Learned estimates of DFT results for real and hypothetical materials:

We ran an ML model of a learned potential on a-Al7Sb13Se74S6 (at.%) and found that its ρ_mass is 4.36 g/cc.

When a-Si21S79 (at.%) is calculated with an ML model of a learned potential, the ρ_mass is 1.79 g/cc.

We ran an ML model of a learned potential on a-(SiO2)0.602(TiO2)0.323(Sc2O3)0.048(Al2O3)0.027 and found that its ρ_mass is 2.73 g/cc.

We ran an ML model of a learned potential on amorphous Ti43As39Sc18 oxynitride with 30% N and found that its ρ_mass is 4.31 g/cc.

We ran an ML model of a learned potential on amorphous Ge38Ga10Se52 and found that its ρ_mass is 4.69 g/cc.

When a-Si0.92Ti0.08O1.24N0.507 is calculated with an ML model of a learned potential, the ρ_mass is 2.57 g/cc.

When amorphous Si-Ta-Mg-Ti-O (cation ratio Si:Ta:Mg:Ti = 51:35:8:6) is calculated with an ML model of a learned potential, the ρ_mass is 4.10 g/cc.

We ran an ML model of a learned potential on a-Ge19Si8As20Te43Se10 (at.%) and found that its ρ_mass is 4.82 g/cc.